Machine-learning estimates, not calculations

Crystal & Space group & Case & Theory & Remark & Result \\
\hline
GeO2 & P3121 & Mn migration by the interstitial mechanism, α-quartz, charge +3 & surrogate r2SCAN & - & hopping barrier for long-range diffusion 0.37 eV \\
AlN & - & +2 state of diffusing Se interstitials, wurtzite & estimated HSE06 & - & migration enthalpy 1.66 eV \\
hexagonal La2O3 & - & Zn on La's site next to a vacancy of O & ML-HSE06 & shallow levels aren't counted & (+2/+1) level measured from the valence band maximum 0.75 eV \\
wurtzite GaN & P63mc & W on Ga's site next to W on Ga's site & surrogate HSE06 & - & binding energy (positive if they attract) (W_Ga(+1) + W_Ga(+1) → W_Ga–W_Ga(+2)) 0.09 eV \\